A fitted model's guesses for possibly hypothetical materials (not calculations):

1. NiAuGa (space group Cm): ML-r2SCAN meta-GGA AU 2.48
2. CsErS2 (space group P63/mmc): ML-r²SCAN+rVV10 AU 0.261
3. Mg2Mn2ZnGaCo2 (space group P-42m): ML-r2SCAN meta-GGA AU 1.34
4. ordered Ba0.5Ca0.5Pd4Ge (space group P6/mmm): ML-r2SCAN meta-GGA AU 0.231
5. ScPbTaO6 (space group P42nm): ML-r2SCAN meta-GGA AU 1.39
6. LiBSe2 (space group I-42d): ML-r2SCAN meta-GGA AU 0.78
7. SnCaPt4 (space group F-43m): ML-r2SCAN meta-GGA AU 0.36
8. LaTlScTe3 (space group P21/m): ML-r²SCAN+rVV10 AU 1.21